{"compound": "Ag2Bi2F12MgZn", "space_group": "I-43m", "system": "at 300 K", "method": "ML-r2SCAN", "phonon thermal diffusivity Dph [mm²/s]": 0.4}
{"compound": "AuLa3O6", "space_group": "P2/m", "system": "at 300 K", "method": "ML-r2SCAN", "phonon thermal diffusivity Dph [mm²/s]": 1.8}
{"compound": "F7MoNO", "space_group": "C2", "system": "at 300 K", "method": "ML-r2SCAN+rVV10", "phonon thermal diffusivity Dph [mm²/s]": 0.4}
{"compound": "Ba3PSi2", "space_group": "P-62m", "system": "at 300 K", "method": "ML-r2SCAN+rVV10", "phonon thermal diffusivity Dph [mm²/s]": 1.5}